Estimated by a model fitted to DFT

compound, functional, remark, result
rhombohedral RbIO3(11-20) with a hexagonal Ru(10-10) overlayer, surrogate r²SCAN+rVV10, this method failed a lab check: work of separation, ideal work of separation (W_sep) 1.23 J/m^2
Fd-3m HfW2(100) on P63/mmc Nb4AlC3(0001), surrogate r²SCAN+rVV10, -, ideal work of separation (W_sep) 4.72 J/m^2
P63/mmc Ti3Al(0001) on P63/mmc AgCoO2(0001), surrogate r²SCAN+rVV10, this method failed a lab check: work of separation, ideal work of separation (W_sep) 2.84 J/m^2
F-43m GaN(100) on R3m GeTe(11-20), surrogate r²SCAN+rVV10, -, ideal work of separation (W_sep) 2.09 J/m^2
tetragonal ZnSnAs2(110) with a cubic Pd3Sn(100) overlayer, surrogate r²SCAN+rVV10, this method failed a lab check: work of separation, ideal work of separation (W_sep) 2.45 J/m^2
tetragonal LaOBr(001) with a body-centered tetragonal In(101) overlayer, surrogate r²SCAN+rVV10, this method failed a lab check: work of separation, ideal work of separation (W_sep) 0.25 J/m^2
TiAl(101)/Y-ended aluminium diboride-structured YB2(11−21), surrogate r²SCAN+rVV10, "this method has passed no lab check, and failed one on pairs that react", separation work 1.92 J/m^2
R3m Ga3PO7(11-20) on Fm-3m Li3Sb(100), surrogate r²SCAN+rVV10, -, ideal work of separation (W_sep) 3.22 J/m^2
rhombohedral B6As(0001) with a hexagonal Ti(0001) overlayer, surrogate r²SCAN+rVV10, this method failed a lab check: work of separation, ideal work of separation (W_sep) 5.2 J/m^2
cubic HoTl(111) with a trigonal Ti6O(0001) overlayer, surrogate r²SCAN+rVV10, -, ideal work of separation (W_sep) 3.02 J/m^2
F-43m GaAs(110) on P-43m Cu3VSe4(110), surrogate r²SCAN+rVV10, -, ideal work of separation (W_sep) 0.81 J/m^2
cubic CdF2(110) with a tetragonal CuGaS2(110) overlayer, surrogate r²SCAN+rVV10, -, ideal work of separation (W_sep) 1.12 J/m^2
rock-salt GdSb(100) with a rutile IrO2(101) overlayer, surrogate r²SCAN+rVV10, -, ideal work of separation (W_sep) 2.93 J/m^2
W(110) on Sc-ended ScB2(0001) (aluminium diboride structure), surrogate r²SCAN+rVV10, "this method has passed no lab check, and failed one on pairs that react", separation work 4.01 J/m^2
rhombohedral MgTiO3(0001) with a cubic ScB12(111) overlayer, surrogate r²SCAN+rVV10, this method failed a lab check: work of separation, ideal work of separation (W_sep) 1.24 J/m^2
F-43m CdTe(111)B on Fd-3m C(111), surrogate r²SCAN+rVV10, -, ideal work of separation (W_sep) 2.19 J/m^2
Ga(010)/lithiophosphate-structured Li3PO4(110), surrogate r²SCAN+rVV10, this method failed a lab check: a work of adhesion's change between two substrates, separation work 0.36 J/m^2
rutile RuO2(101) with a hexagonal YGa2(0001) overlayer, surrogate r²SCAN+rVV10, -, ideal work of separation (W_sep) 3.94 J/m^2
fcc Au(100) with a hexagonal Hf2S(0001) overlayer, surrogate r²SCAN+rVV10, -, ideal work of separation (W_sep) 4.43 J/m^2
cubic ScF3(110) with a cubic HfN(100) overlayer, surrogate r²SCAN+rVV10, this method failed a lab check: work of separation, ideal work of separation (W_sep) 1.02 J/m^2
monoclinic Sr2B2O5(101) with an orthorhombic Ta3N5(001) overlayer, surrogate r²SCAN+rVV10, -, ideal work of separation (W_sep) 1.66 J/m^2
cubic C(111) with a WC-type ZrTe(10-10) overlayer, surrogate r²SCAN+rVV10, this method failed a lab check: work of separation, ideal work of separation (W_sep) 2.19 J/m^2
Re(0001) on Ti-ended Ti5Si3(0001) (Mn5Si3 structure), surrogate r²SCAN+rVV10, "this method has passed no lab check, and failed one on pairs that react", separation work 4.06 J/m^2
L12 ThRh3(100) with a hexagonal TaB2(0001) overlayer, surrogate r²SCAN+rVV10, -, ideal work of separation (W_sep) 5.99 J/m^2
Fd-3m HfMo2(100) on Pm-3m HoHg(110), surrogate r²SCAN+rVV10, -, ideal work of separation (W_sep) 3.17 J/m^2
P42/mnm CrO2(101) on Pm-3m NbO(100), surrogate r²SCAN+rVV10, -, ideal work of separation (W_sep) 3.81 J/m^2
rhombohedral Th3N4(0001) with a tetragonal SnO2(100) overlayer, surrogate r²SCAN+rVV10, -, ideal work of separation (W_sep) 2.09 J/m^2
hexagonal ZnO(10-10) with an orthorhombic Nb2B3(010) overlayer, surrogate r²SCAN+rVV10, this method failed a lab check: work of separation, ideal work of separation (W_sep) 2.36 J/m^2
W(110)/spinel-structured MgAl2O4(001), surrogate r²SCAN+rVV10, this method failed a lab check: a work of adhesion's change between two substrates, separation work 1.15 J/m^2
I4/mmm MoSi2(110) on Fm-3m Al(100), surrogate r²SCAN+rVV10, -, ideal work of separation (W_sep) 2.74 J/m^2
cubic AlAs(110) with a hexagonal Zn(0001) overlayer, surrogate r²SCAN+rVV10, this method failed a lab check: work of separation, ideal work of separation (W_sep) 0.7 J/m^2
tetragonal TiH2(112) with a B2 TiRe(110) overlayer, surrogate r²SCAN+rVV10, -, ideal work of separation (W_sep) 4.11 J/m^2